Task: estimate the ML-r2SCAN+rVV10 result for a-AlAsTeSe (atomic ratio Al:As:Te:Se = 8:25:16:51) (remark: a learned potential made the glass).
Answer: mass density 4.58 g/cm^3

Task: estimate the ML-r2SCAN+rVV10 result for amorphous Sn53Hf32Zn10Fe5 oxide (remark: a learned potential made the glass).
Answer: mass density 7.42 g/cm^3

Task: estimate the ML-r2SCAN+rVV10 result for a-Si24.3B5.5Ti4.5O65.8 (remark: a learned potential made the glass).
Answer: mass density 2.28 g/cm^3

Task: estimate the ML-r2SCAN+rVV10 result for a-Zn22.3Ge11.8In8O57.9 (remark: a learned potential made the glass).
Answer: mass density 5.50 g/cm^3